## Pd5SiBi2H2 (I4/mcm)
ML-r²SCAN results
cell volume per atom: 15.5 A^3/atom